Wherever a method is named below, the value is a machine-learned estimate of what it would give, not a calculation or measurement. Some random noise has been added.

Surrogate HSE06 predicts the defect-pair binding energy for the Nb interstitial adjacent to Zn substituting for Si in zircon, ZrSiO4 (remark: all defects neutral) to be 8.2 eV.
If you need the binding energy for the 1NN complex of an interstitial Ag atom with As substituting for Te in zinc-blende CdTe (remark: all defects neutral), surrogate HSE06 gives about 1.5 eV.
Next is substitutional Sb on the Si site and a single Fe interstitial in adjacent positions in the silicon lattice, where surrogate HSE06 puts the pair stabilization energy (energy saved by combining two neutral defects into a neutral complex) at about 0.5 eV.
The entry for an extra O atom between lattice sites and Sb on the Si sublattice on neighbouring sites in SiGe, ordered as zinc blende (the real alloy is random) records the surrogate HSE06 binding energy (separated minus paired, all defects neutral) as 0.6 eV.
System: a vacancy left by a missing O atom in the first coordination shell of La on the Ge sublattice in GeO2 (P3121); functional: surrogate HSE06; pair binding energy (energy of the isolated neutral defects minus that of the neutral pair): about 3.86 eV.
In the surrogate HSE06 description of an interstitial Mo atom and interstitial Ta in adjacent positions in the bixbyite In2O3 lattice (remark: all defects neutral), the defect-defect binding energy is 0.63 eV.
Turning to a vacancy on the F sublattice adjacent to one Ti atom in place of a host Ca atom in fluorite CaF2 (remark: all defects neutral), the surrogate HSE06 binding energy amounts to 0.04 eV.
Entry for the Na-on-Al substitution and a single Bi atom replacing O on neighbouring sites in α-Al2O3: surrogate HSE06 neutral binding energy (referenced to the two isolated neutral defects, positive if pairing is favoured) = about 4.1 eV.
In the surrogate r2SCAN description of the N_i defect in the interfacial region of ZrC/SiGe(001) (remark: an idealized interface), the segregation energy (final minus initial energy as the dopant leaves the semiconductor interior for the best interface site) is -1.6 eV.
The table lists the surrogate HSE06 pair stabilization energy (energy saved by combining two neutral defects into a neutral complex) for HfO2 (Pca21) containing a single Ta interstitial and the Pd-on-Hf substitution as nearest neighbours as 8.65 eV.
With exchange and correlation described by surrogate r2SCAN, the interfacial segregation energy (energy at the preferred interface site, taking the semiconductor interior as zero) for an extra O atom between lattice sites at the buried interface of Hf5Si3 (Mn5Si3 type)-covered Si(111) (remark: an idealized interface) is -0.63 eV.
For the relaxed separation work of Pt(001) bonded to delafossite-type PtCoO2(11-20) with Ti at an areal density of 5.8 nm^-2 in between (remark: not checked against measurements), surrogate r2SCAN yields about 2.8 J/m².
The surrogate HSE06 result for the incremental binding energy (separate cluster and interstitial minus the combined complex, all neutral) of a vacancy whose nearest neighbours include two In in silicon after capturing a single Au interstitial is 3.8 eV.
For a system consisting of the 1NN complex of Zn on the Ge sublattice with the Pt_Si substitutional defect in SiGe, ordered as zinc blende (the real alloy is random), the surrogate HSE06 pair dissociation energy (energy needed to split the neutral pair into isolated neutral defects) is 0.4 eV.
The surrogate HSE06 result for the pair binding strength (energy by which the neutral pair lies below its separate neutral constituents) of a single S atom replacing Ge in the first coordination shell of the Sb-on-Ge substitution in SiGe (F-43m) is 0.3 eV.
For the vacancy-dopant cluster Mg2V in silicon with Pd at an interstitial site attached (remark: all defects neutral), we find the surrogate HSE06 incremental interstitial binding energy to be 2.6 eV.
